# Estimates from a network trained on simulations for real and hypothetical materials (not first-principles results)

ML-r²SCAN+rVV10 with HSE06 band edges gives the Bi2Se3(0001) (R-3m)/MgB9N(0001) (R-3m) interface a barrier height for holes going from Bi2Se3 to MgB9N of 0.0 eV.